{"compound": "58.7Al2O3-30.2BaO-11.1SiO2 glass (mol%)", "method": "ML-r2SCAN with HSE06's shift", "remark": "a learned potential made the glass; this method failed a lab check", "estimated Eg (Tauc) [eV]": 5.70}